These calculated values have been blurred a little, so none is exact

Within approximate DFT (r2SCAN), Mg diffusing interstitially in wurtzite gallium nitride (charge state +2) is found to have a ΔEm for 3D migration of 1.46 eV.
Within approximate hybrid DFT (HSE06), H_i-V_F in fluorite calcium fluoride is found to have a pairing energy (positive means attraction) for (V_F-H_i)^{+2} formed from V_F^{+1} + H_i^{+1} of -0.33 eV.
V_Ga-Li_Zn in IGZO (InGaZnO4) (P2/m, No. 10) (an ordered alloy) was studied in approximate hybrid DFT (HSE06) (remark: Li_Zn–v_Ga(-3) can rearrange into a lower defect; Li_Zn–v_Ga(-4) can rearrange into a lower defect; Li_Zn–v_Ga(-4) may not be converged; Li_Zn–v_Ga can rearrange into a lower defect), where its ε(−3/−4) − Ev equals 2.27 eV.
Within approximate hybrid DFT (HSE06), H_i-H_i in sphalerite zinc selenide is found to have a pairing energy (positive means attraction) for neutral pair from neutral constituents of 3.8 eV.
Sn_Si-Ge_Si in quartz (silica) (P3_221, No. 154) was studied in approximate hybrid DFT (HSE06), where its pairing energy (positive means attraction) for (Ge_Si-Sn_Si)^{-1} formed from Ge_Si^{0} + Sn_Si^{-1} equals 0.13 eV.
W on Hf's site in monoclinic HfO2 (P21/c) was studied in approximate hybrid DFT (HSE06), where its ε(+1/0) − Ev equals 3.76 eV.
Within approximate hybrid DFT (HSE06), V_As-Cu_Ga in cubic gallium arsenide (remark: the host may rearrange around Cu_Ga–v_As(-3); v_As can rearrange into a lower defect) is found to have a pairing energy (positive means attraction) for (Cu_Ga-V_As)^{-3} formed from Cu_Ga^{-2} + V_As^{-1} of 0.28 eV.
Sc_Hf-Ga_Hf in HZO (HfZrO4) (Pc, No. 7) (an ordered alloy) was studied in approximate hybrid DFT (HSE06) (remark: Ga_Hf–Sc_Hf(-4) can rearrange into a lower defect; some electrons of Ga_Hf–Sc_Hf(-4) may be the host's own; the host may rearrange around Ga_Hf–Sc_Hf(-4)), where its ε(−2/−4) − Ev equals 5.51 eV.
S_N-Be_B in cubic boron nitride was studied in approximate hybrid DFT (HSE06), where its pairing energy (positive means attraction) for Fermi energy at the valence band edge equals 0.79 eV.
Si diffusing interstitially in rhombohedral lanthanum aluminate (charge state 0) was studied in approximate DFT (r2SCAN) (remark: r2SCAN's barrier changed by -0.34 eV from the smaller supercell to the larger, so it may not be converged in the cell's size), where its ΔEm for 3D migration equals 1.82 eV.
Cl_i-Bi_Si in silicon-I was studied in approximate hybrid DFT (HSE06) (remark: Bi_Si–Cl_i(+2) is lower with its parts further apart), where its ε(+2/0) − Ev equals 0.51 eV.
Within approximate hybrid DFT (HSE06), O_i-P_C in 4H-silicon carbide is found to have a pairing energy (positive means attraction) for neutral pair from neutral constituents of -0.16 eV.